Estimated by a model fitted to DFT

estimated HSE run on α-alumina, indium-lanthanum pair (In_Al–La_Al) (remark: shallow levels aren't counted) finished: (0/2-) level relative to the valence band maximum = 7.54 eV
ML-estimated r²SCAN run on rutile germanium dioxide, calcium diffusing interstitially, doubly positive finished: migration barrier = 0.45 eV
estimated r²SCAN run on AlN in P63mc, Hf migration by the interstitial mechanism, wurtzite, charge +4 finished: migration barrier = 1.87 eV
surrogate r²SCAN run on GaAs in F-43m, I migration by the vacancy mechanism, zinc-blende, on As's site, paired with a vacancy of As, charge +1 finished: migration barrier = 2.92 eV
ML-estimated HSE run on carbon (C) in Fd-3m, silicon-carbon pair (Si_C–C_i) finished: pair binding energy (positive if bound) for Si_C^0 + C_i^2- -> (Si_C–C_i)^2- = 2.79 eV
estimated HSE run on monoclinic hafnium oxide, beryllium-calcium pair (Be_Hf–Ca_Hf) (remark: shallow levels aren't counted) finished: (-/2-) level relative to the valence band maximum = 1.41 eV
surrogate r²SCAN run on zinc-blende ZnS, tungsten diffusing interstitially, triply positive finished: migration barrier = 1.22 eV
ML-estimated r²SCAN run on anatase titanium dioxide, hafnium diffusing interstitially, doubly positive finished: migration barrier = 1.52 eV
ML-predicted HSE run on hafnium silicate (HfSiO4) in I41/amd, chlorine-scandium pair (Cl_O–Sc_Hf) finished: pair binding energy (positive if bound) for Cl_O^+ + Sc_Hf^0 -> (Cl_O–Sc_Hf)^+ = 0.83 eV
ML-estimated HSE run on gallium nitride (GaN), manganese-phosphorus pair (Mn_Ga–P_Ga) (remark: shallow levels aren't counted) finished: (2+/+) level relative to the valence band maximum = 0.74 eV
ML-predicted HSE run on monoclinic ZrO2 in P21/c, B on Zr's site next to Ti on Zr's site (remark: shallow levels aren't counted) finished: (-/2-) level's depth below the conduction band minimum = 1.28 eV
estimated HSE run on α-quartz SiO2 in P3221, interstitial Fe next to interstitial Na (remark: shallow levels aren't counted) finished: (3+/2+) level relative to the valence band maximum = 0.73 eV
estimated HSE run on silicon (Si), vacancy-cobalt pair (V_Si–Co_i) finished: pair binding energy (positive if bound) for V_Si^2- + Co_i^+ -> (V_Si–Co_i)^- = 2.04 eV
surrogate HSE run on 4H-SiC in P63mc, Sn on C's site next to a vacancy of Si finished: pair binding energy (positive if bound) for Fermi energy at mid-gap = 4.2 eV
ML-r²SCAN run on wurtzite beryllium oxide, bromine diffusing interstitially, singly negative finished: migration barrier = 1.81 eV
estimated HSE run on 2H-molybdenum disulfide in P63/mmc, scandium-tin pair (Sc_Mo–Sn_Mo) (remark: shallow levels aren't counted) finished: (-/2-) level relative to the valence band maximum = 0.49 eV
surrogate HSE run on c-indium oxide, molybdenum-vacancy pair (Mo_In–V_O) finished: pair binding energy (positive if bound) for Mo_In^2+ + V_O^2+ -> (Mo_In–V_O)^4+ = -1.27 eV
ML-estimated r²SCAN run on rock-salt titanium carbide, helium diffusing interstitially finished: migration barrier = 0.91 eV
surrogate HSE run on rhombohedral LaAlO3 in R-3c, P on O's site next to interstitial Fe (remark: shallow levels aren't counted) finished: (2+/+) level relative to the valence band maximum = 2.22 eV
surrogate HSE run on tetragonal strontium titanate, cadmium diffusing interstitially, doubly positive finished: migration barrier = 1.09 eV
ML-predicted HSE run on zinc telluride (ZnTe), palladium diffusing interstitially, net charge 0 finished: migration barrier = 0.4 eV
surrogate HSE run on 2H-tungsten disulfide in P63/mmc, calcium-niobium pair (Ca_W–Nb_W) (remark: shallow levels aren't counted) finished: (2-/3-) level relative to the valence band maximum = 1.28 eV
ML-estimated r²SCAN run on gallium antimonide (GaSb), ruthenium diffusing interstitially, doubly positive finished: migration barrier = 0.92 eV
ML-predicted HSE run on beta-Si3N4 in P63/m, C on Si's site next to Zr on Si's site finished: pair binding energy (positive if bound) for Fermi energy at the conduction band edge = 0.48 eV